Estimates, from a fitted model

Columns: ML-estimated band gap [eV]; ML-estimated melting temperature T_m [kelvin]; ML-estimated volume per atom [Å³]; ML-estimated shear modulus [GPa]
Cu1.8Ag0.2ZnSnS4 (I-4) is 1.49 1300 20.2 28.7
MgLaPO is 2.11 2000 19.16 49.9
Fe3LiSe5 is 0.42 1000 20.6 14.4
Sr3Ho2As3.12P0.88S16 is 2.52 1100 24.1 17.8
Ba3Sb2(SO4)4 is 4.68 1100 15.23 21.0
Ga1.94In0.06Te3 is 1.12 1000 31.2 16.3
PbPTe3 (P21/c) is 0.88 870 31.4 11.9
Nb2PbTl2S6 is 0.86 1200 23.6 21.5